Na$_{2}$ZrTe$_{2}$S (C2/m, no. 12) by ML-r2SCAN -> hole DOS mass m$_{dh}$ 0.9 m₀
Sc$_{6}$Rh$_{8}$Pb$_{3}$ (P4/mmm, no. 123) by ML-r2SCAN -> cohesive energy 5.3 eV per atom